Machine-learning estimates, not calculations

* silver(111) on a Nb-terminated aluminium diboride-structured niobium diboride (0001) substrate: ML-predicted r2SCAN+rVV10 (remark: this method has passed no lab check, and failed one on pairs that react) interface separation energy 3.29 J/m2
* I-42d AgGaSe2(101) on Pm-3m PbTiO3(100): ML-predicted r2SCAN+rVV10 work of separation per unit area 0.43 J/m2
* Pnma IrSi(010) on F-43m AlSb(110): ML-predicted r2SCAN+rVV10 (remark: this method failed a lab check: work of separation) work of separation per unit area 1.98 J/m2
* nickel monosilicide (111)/CuPN2(110): ML-predicted r2SCAN+rVV10 (remark: this method failed a lab check: work of separation) work of separation per unit area 2.48 J/m2
* titanium monoxide (20-1)/zinc selenide (100): ML-predicted r2SCAN+rVV10 (remark: this method failed a lab check: work of separation) work of separation per unit area 1.16 J/m2
* Pnma PdGe(011) on Pnma Ru2Si(100): ML-predicted r2SCAN+rVV10 work of separation per unit area 3.43 J/m2
* Nb2AlC(10-10)/MgPd(110): ML-predicted r2SCAN+rVV10 work of separation per unit area 1.97 J/m2
* lithium bromide (110)/silicon disulfide (100): ML-predicted r2SCAN+rVV10 work of separation per unit area 0.14 J/m2
* hexagonal yttrium disilicide (10-11)/chrome carbide (100): ML-predicted r2SCAN+rVV10 work of separation per unit area 3.31 J/m2
* VNi3(112)/gold(111): ML-predicted r2SCAN+rVV10 work of separation per unit area 3.42 J/m2
* Fm-3m Al(110) on P4mm BaTiO3(100): ML-predicted r2SCAN+rVV10 (remark: this method failed a lab check: work of separation) work of separation per unit area 1.47 J/m2
* Cu2CdSiSe4(010)/silver thioarsenate (010): ML-predicted r2SCAN+rVV10 work of separation per unit area 0.66 J/m2
* Fd-3m LaRu2(110) on Pnma Pd3B(001): ML-predicted r2SCAN+rVV10 work of separation per unit area 3.38 J/m2
* Fm-3m Ir(100) on P-3m1 Cs2PtC2(10-10): ML-predicted r2SCAN+rVV10 (remark: this method failed a lab check: work of separation) work of separation per unit area 0.97 J/m2
* nickel diantimonide (010)/potassium magnesium fluoride (100): ML-predicted r2SCAN+rVV10 (remark: this method failed a lab check: work of separation) work of separation per unit area 0.23 J/m2
* zinc metagermanate (0001)/MgMoN2(0001): ML-predicted r2SCAN+rVV10 work of separation per unit area 2.45 J/m2
* P-3m1 TiTe2(0001) on I-42d MgGeP2(110): ML-predicted r2SCAN+rVV10 (remark: this method failed a lab check: work of separation) work of separation per unit area 0.26 J/m2
* iridium oxide (100)/Bi2Al4O9(010): ML-predicted r2SCAN+rVV10 (remark: this method failed a lab check: work of separation) work of separation per unit area 1.04 J/m2
* neodymium(0001)/lanthanum vanadate (001): ML-predicted r2SCAN+rVV10 (remark: this method failed a lab check: work of separation) work of separation per unit area 1.67 J/m2
* ScAuSn(110)/La2TiO5(100): ML-predicted r2SCAN+rVV10 work of separation per unit area 1.77 J/m2
* Fm-3m Au(100) on Pbcn MgNb2O6(100): ML-predicted r2SCAN+rVV10 (remark: this method failed a lab check: work of separation) work of separation per unit area 0.75 J/m2
* platinum silicide (100)/bismuth oxyiodide (001): ML-predicted r2SCAN+rVV10 (remark: this method failed a lab check: work of separation) work of separation per unit area 0.34 J/m2
* tungsten mononitride (10-10)/nickel(II) sulfide (11-20): ML-predicted r2SCAN+rVV10 work of separation per unit area 0.96 J/m2
* hexagonal molybdenum ditelluride (0001)/calcium chromate (100): ML-predicted r2SCAN+rVV10 work of separation per unit area 0.33 J/m2